Machine-learning estimates, not calculations

Crystal	Method	Remark	Interfacial work of separation [J/m2]
P63/mmc C(0001) on Fm-3m Mg2Si(111)	ML-predicted r2SCAN+rVV10	this method failed a lab check: work of separation	0.46
C2/m Pt3Si(110) on Fm-3m Al(100)	ML-predicted r2SCAN+rVV10	-	3.9
P4/mmm FePd(101) on P42/mnm GeO2(100)	ML-predicted r2SCAN+rVV10	this method failed a lab check: work of separation	1.12
Fd-3m LiGa(110) on Cmcm KCuO2(110)	ML-predicted r2SCAN+rVV10	this method failed a lab check: work of separation	1.49
CuAlO2(01-12) (R-3m) grown on SrHfO3(001) (Pnma)	ML-predicted r2SCAN+rVV10	-	1.65
MoP(0001) (P-6m2) grown on Ni3Si(111) (Pm-3m)	ML-predicted r2SCAN+rVV10	-	4.84
Pm-3m ZrRu(111) on Pbcn Mo2C(010)	ML-predicted r2SCAN+rVV10	-	4.72
P-3m1 Cs2PtC2(11-20) on P3221 SiO2(10-10)	ML-predicted r2SCAN+rVV10	-	1.34